| Crystal | Space group | Case | Theory | Remark | Result |
|---|---|---|---|---|---|
| Ca7Ta3Ge7Ru2 | Cmcm, no. 63 | - | ML-DFT-r2SCAN | - | K/μ 1.6 |
| Sr8Rh3TiO16 | I-42m | - | ML-DFT-r2SCAN | - | volume 14 Å3/atom |
| Ni2BiTe3 | P-3m1, no. 164 | - | ML-r2SCAN+rVV10 | - | net magnetization 0.00 μ_B/atom |
| MgPd2F8 | C2/m | - | ML-DFT-r2SCAN | - | estimated band gap volume deformation potential 0.3 eV |
| N6H5O3PSe | Cc, no. 9 | - | ML-r2SCAN+rVV10 shifted to the HSE06 gap | - | photon energy at which the direct absorption coefficient reaches 1 μm⁻¹ 4.7 eV |
| C11H8FN3O | Pc, no. 7 | - | ML-r2SCAN+rVV10 shifted to the HSE06 gap | - | refractive-index anisotropy at 589 nm 0.6 |
| WBiSr2O6 | P1, no. 1 | - | ML-r2SCAN+U and HSE06 | - | maximum effective transverse piezoelectric coefficient e31,f 1.9 C m⁻² |
| WC(11-20) on top of CoAl(111) | - | - | ML-r2SCAN+rVV10 | - | shortest interatomic distance across the interface 1.9 angstrom |
| scandium tantalate | P2/c, no. 13 | - | ML-DFT-HSE06 | - | αe 9 Å³ per formula unit |
| KBr(100) deposited on CaF2(110), lattice match 3 | - | - | ML-r2SCAN+rVV10 with HSE06 band edges | - | conduction band offset Ec(KBr) − Ec(CaF2) -1.3 eV |
| AlHgRbF6 | Imma, no. 74 | - | ML-r2SCAN shifted to the HSE06 gap | - | RI at 589 nm 1.5 |
| GaAlLi2TeS3 | Pc, no. 7 | - | ML-DFT-r2SCAN | - | integrated IR intensity (strongest peak) 543 km/mol |
| Ag7PSe6 argyrodite | - | Se self-interstitial | ML-DFT-HSE06 | further charges may be stable | donor level (0/+1) below Ec 0.9 eV |
| KMgF3(100) on top of MgSe2(110) | - | - | ML-r2SCAN+rVV10 | - | interfacial dipole -1.4 eV |
| RhRu2Y5 | I4/mcm, no. 140 | - | ML-DFT-r2SCAN | - | volume 24 Å3/atom |
| O10H9AuBrNS | P-1, no. 2 | - | ML-r2SCAN+rVV10 | - | formation energy E_f calculated with spin–orbit coupling (SOC) -0.8 eV/atom |